Rough figures, taken from calculations and perturbed at random.

We consider hexagonal K3Sb(0001)/4H SiC(0001)A, for which the approximate r²SCAN+rVV10 W_sep is about 1.2 J/m2.
In the approximate r²SCAN+rVV10 description of the interface between Ga(010) and HfO2(001) (tetragonal zirconia type) (remark: this method failed a lab check: a work of adhesion's change between two substrates), the W_sep is about 1.21 J/m2.
Density functional theory with approximate r²SCAN+rVV10 puts the W_sep for R-3c FeBO3(10-14) on P312 SrGeTeO6(11-22) at about 0.9 J/m2.
The approximate r²SCAN+rVV10 value of the W_sep for Re(0001) on Zr-ended ZrB2(0001) (aluminium diboride structure) is 4.73 J/m2.
Within the approximate r²SCAN+rVV10 approximation, the W_sep for rhombohedral As(0001)/face-centered cubic Pt(111) takes the value 2.3 J/m2.
Here the W_sep for pyrite-type PdAs2(100)/monoclinic Ga2O3(100) (remark: this method failed a lab check: work of separation) is given by approximate r²SCAN+rVV10 as 0.7 J/m2.
Property: W_sep; system: the interface between Ag(001) and TaN(10−10) (tungsten carbide type); approximate r²SCAN+rVV10 value: about 1.84 J/m2.
Question: For I-43d Bi4Si3O12(110) on Ia-3 In2O3(110), what is the W_sep in approximate r²SCAN+rVV10? Answer: about 0.8 J/m2.
In the approximate r²SCAN+rVV10 description of Pn-3m SiC2N4(111) on R-3c AlF3(0001), the W_sep is 1.2 J/m2.
Result for Pb(111) on TiN(110) (rock salt structure), approximate r²SCAN+rVV10 level, W_sep: about 1.9 J/m2.
What does approximate r²SCAN+rVV10 give for the W_sep of hexagonal Be(0001)/orthorhombic AlGaN2(010) [wurtzite (10-10)] (remark: this method failed a lab check: work of separation)? 2.01 J/m2.
Result for P63mc MgTe(10-10) on P-3m1 SrMg2N2(10-11), approximate r²SCAN+rVV10 level, W_sep: 1.10 J/m2.
